Values estimated by a neural network.

[ML-HSE06] rhombohedral CdNa4As2 [R-3m], (01-15) surface, from the bulk band edges: valence band maximum below the vacuum level = 3.49 eV
[ML-HSE06] trigonal Pt2SnO6 [P-31m], (0001) surface, from the bulk band edges: valence band maximum below the vacuum level = 7.79 eV
[ML-r²SCAN] monoclinic Ta29AsN50 [Cm], (20-1) surface, from the bulk band edges: valence band maximum below the vacuum level = 6.11 eV
[ML-r²SCAN] monoclinic Lu6Si4O17 [P2/c], (10-1) surface, from the bulk band edges: valence band maximum below the vacuum level = 7.20 eV
[ML-r²SCAN] Cd4NiO5 [C2/m], (101) surface, from the bulk band edges: valence band maximum below the vacuum level = 4.80 eV
[ML-HSE06] orthorhombic perovskite CrLaO3, (001) surface, from the bulk band edges: valence band maximum below the vacuum level = 5.95 eV
[ML-HSE06] cubic Sn6GeO8 [F-43m], (211) surface, from the bulk band edges: valence band maximum below the vacuum level = 5.46 eV
[ML-r2SCAN+rVV10] tetragonal Mn2BaP2 [I4/mmm], (110) surface, from the bulk band edges: valence band maximum below the vacuum level = 3.52 eV
[ML-r2SCAN+U] Ba2LaFeO5 [P21/c], (10-2) surface, from the bulk band edges: valence band maximum below the vacuum level = 4.04 eV
[ML-HSE06] Sr3Ge4P6 [P21/m], (001) surface, from the bulk band edges: valence band maximum below the vacuum level = 4.64 eV
[ML-HSE06] tetragonal PaLiN2 [I41/amd], (103) surface, from the bulk band edges: valence band maximum below the vacuum level = 4.04 eV
[ML-r²SCAN] orthorhombic Pb2Sr3O7 [Cmcm], (041) surface, from the bulk band edges: valence band maximum below the vacuum level = 5.35 eV